Surrogate-model predictions

ML-predicted r2SCAN+rVV10 gives orthorhombic Cu2SnTe3(121) covered by hexagonal manganese arsenide (10-10) a work of separation of 0.99 J/m2.

ML-predicted r2SCAN+rVV10 predicts that Fm-3m YB12(100) on Pm-3m NdHg(110) has a work of separation of 2.63 J/m2.

ML-predicted r2SCAN+rVV10 predicts that hexagonal PtSn(10-10) covered by monoclinic niobium diantimonide (001) has a work of separation of 2 J/m2.

ML-predicted r2SCAN+rVV10 predicts that Fm-3m BaS(100) on Ibam SiS2(010) has a work of separation of 0.23 J/m2.

ML-predicted r2SCAN+rVV10 predicts that orthorhombic dysprosium chloride (001) covered by tantalum nitride (11-20) [P-62m] (remark: this method failed a lab check: work of separation) has a work of separation of 0.33 J/m2.

ML-predicted r2SCAN+rVV10 gives orthorhombic AlInN2(010) [wurtzite (10-10)] covered by hexagonal magnesium(0001) (remark: this method failed a lab check: work of separation) a work of separation of 2.21 J/m2.

ML-predicted r2SCAN+rVV10 gives cubic hafnium oxide (111) covered by cubic palladium(111) (remark: this method failed a lab check: work of separation) a work of separation of 1.23 J/m2.

ML-predicted r2SCAN+rVV10 gives tetragonal yttrium disilicide (101) covered by tantalum nitride (10-11) [P-6m2] a work of separation of 3.02 J/m2.

ML-predicted r2SCAN+rVV10 predicts that cubic hafnium carbide (100) covered by cubic thorium monoselenide (100) has a work of separation of 1.3 J/m2.

ML-predicted r2SCAN+rVV10 gives hexagonal beryllium oxide (11-20) covered by orthorhombic calcium bromide (110) a work of separation of 0.29 J/m2.

ML-predicted r2SCAN+rVV10 predicts that orthorhombic Sr3GeO(100) covered by cubic TmAu(110) (remark: this method failed a lab check: work of separation) has a work of separation of 1.16 J/m2.

ML-predicted r2SCAN+rVV10 gives cubic terbium arsenide (100) covered by tetragonal indium(001) a work of separation of 0.81 J/m2.

ML-predicted r2SCAN+rVV10 predicts that cubic HfMo2(110) covered by cubic scandium arsenide (100) has a work of separation of 2.62 J/m2.

ML-predicted r2SCAN+rVV10 gives cubic iridium(111) covered by cubic molybdenum(110) a work of separation of 6.13 J/m2.

ML-predicted r2SCAN+rVV10 predicts that orthorhombic Bi2Al4O9(100) covered by cubic BaMoO3(110) (remark: this method failed a lab check: work of separation) has a work of separation of 1.25 J/m2.

ML-predicted r2SCAN+rVV10 gives Pmmn Ag3Sn(100) on Pm-3m LaPb3(111) a work of separation of 1.41 J/m2.

ML-predicted r2SCAN+rVV10 gives monoclinic arsenic telluride (201) covered by cubic TbZn(100) (remark: this method failed a lab check: work of separation) a work of separation of 2.75 J/m2.

ML-predicted r2SCAN+rVV10 gives tetragonal copper gallium diselenide (110) covered by rhombohedral bismuth(01-12) (remark: this method failed a lab check: work of separation) a work of separation of 0.49 J/m2.

ML-predicted r2SCAN+rVV10 gives cubic Ir3Ge7(100) covered by cubic niobium monoxide (100) a work of separation of 3.63 J/m2.

ML-predicted r2SCAN+rVV10 gives R-3m Ti5Al2C3(0001) on Pnma Cr3C(011) a work of separation of 4.59 J/m2.

ML-predicted r2SCAN+rVV10 predicts that R-3 Mo3Te4(10-11) on Im-3m Nb(110) has a work of separation of 2.24 J/m2.

ML-predicted r2SCAN+rVV10 predicts that Fd-3m HfMo2(111) on I4/mmm WSi2(110) has a work of separation of 4.89 J/m2.

ML-predicted r2SCAN+rVV10 gives trigonal CaZn2As2(10-11) covered by cubic germanium(100) a work of separation of 0.89 J/m2.

ML-predicted r2SCAN+rVV10 gives cubic cuprous oxide (110) covered by cubic Ti3AlN(100) (remark: this method failed a lab check: work of separation) a work of separation of 3.09 J/m2.

ML-predicted r2SCAN+rVV10 gives tetragonal Nb3Si2(110) covered by cubic yttrium dodecaboride (111) a work of separation of 5.1 J/m2.

ML-predicted r2SCAN+rVV10 predicts that tetragonal indium(110) covered by hexagonal rhodium monotelluride (10-10) has a work of separation of 1.27 J/m2.

ML-predicted r2SCAN+rVV10 gives cubic lanthanum zirconate (110) covered by orthorhombic potassium triselenide (100) a work of separation of 0.46 J/m2.

ML-predicted r2SCAN+rVV10 gives cubic protactinium nitride (111) covered by cubic ytterbium(111) a work of separation of 1.8 J/m2.

ML-predicted r2SCAN+rVV10 gives hexagonal trititanium aluminide (0001) covered by cubic PdGa(111) a work of separation of 3.57 J/m2.

ML-predicted r2SCAN+rVV10 gives hexagonal Nb4AlC3(0001) covered by cubic LuPd(110) a work of separation of 3.37 J/m2.

ML-predicted r2SCAN+rVV10 predicts that Pnma Ni3B(010) on Pm-3m YAg(110) has a work of separation of 3.93 J/m2.

ML-predicted r2SCAN+rVV10 predicts that cubic niobium(110) covered by cubic ZrRh3(110) has a work of separation of 5.07 J/m2.